Estimates, from a fitted model

For each compound: ML-estimated volume per atom [Å³]; ML-estimated formation enthalpy [eV per atom]
KAuSe2O8, 15.01 -0.9
AlH5C5I3N, 18.65 -0.21
C7H3IrNO5 (No. 2), 12.92 -0.44
Sr2GaCO3F5 (No. 14), 13.05 -3.1
H7WC3BrCl4O2, 15.22 -0.59
KYTe2, 35.0 -1.6
RbCl3S4Br2 (No. 14), 29.1 -0.64
CuZr3, 20.1 -0.14